Estimates, from a fitted model

For each compound: ML-estimated band gap [electronvolts]; ML-estimated room-temperature thermal conductivity [W/(m K)]; ML-estimated bulk modulus [GPa]; ML-estimated highest phonon frequency [cm⁻¹]; ML-estimated melting point [K]
CuGa0.4In0.6Te2 = 1.12 3.50 45.7 200 1055
KSmGe₂S₆ = 2.73 1.02 30.3 430 1124
LiReO₂I₄ = 1.33 1.35 13.6 760 596
GdV₃(PbO₄)₃ = 2.75 1.46 70 900 1330
SnH5CI2.32Br0.68N2 = 1.73 1.06 10.2 2900 529
Mg₂C = 1.62 20.3 98 410 1838
NbAg3S4 = 2.44 1.10 25.6 410 1146
C2/m Sr₂LaAg₅S₅.₄Se₀.₆ = 1.96 0.484 57 300 1417
SrAlInTe4 = 1.49 0.78 25.4 310 1216
P6̄2m K₂Re₀.₃Mn₀.₇H₉ = 4.18 1.98 18.1 2000 599
P6₃ Fe(BrO₃)₃ = 2.42 2.48 33.9 890 580
Ga₀.₁Al₀.₉P = 2.48 24.5 88 460 2109
CsNaH4N2 = 3.31 1.42 16.9 3000 505
RbCsVAgSe₄ = 1.39 0.53 17.1 350 971
GaSb0.21P0.79 = 1.78 15.3 80 370 1400
YCrFe2S2O12 = 2.31 3.56 96 1200 1330
Rb₀.₇Cs₀.₃Bi₃Se₅ = 0.50 0.50 29.1 180 1013
Cu₃NbS₂.₇₅N₀.₂₅Se = 2.24 2.69 44.9 520 1345
YNb₂BiO₈ = 3.41 1.50 132 850 1694
Li₃GaP₂ = 2.23 6.1 48.7 430 1354
CuZn₂CsSe₄ = 1.24 0.78 34.1 250 1070
Co0.8As2.92Rh0.2 = 0.36 9.9 132 330 1290
Cs₂Te₀.₀₃Pt₀.₉₇Br₆ = 1.82 0.58 11.9 230 819
Ga₁.₇Cu₀.₃S₂.₆ = 2.55 3.25 57 400 1381